Approximate values: calculated results with some random noise added.

System: Sn-doped Ni at 400 K; functional: approximate r²SCAN; segregation energy at the deepest site: -1.03 eV.
When Ga in Pd at 650 K is treated with approximate r²SCAN, the segregation energy at the deepest site is -0.57 eV.
The short answer is that the approximate r²SCAN segregation energy at the deepest site for Ba-doped Ag at 750 K is -1.4 eV.
The table lists the approximate r²SCAN segregation energy at the deepest site for Pb-doped W at 650 K as about -2.47 eV.
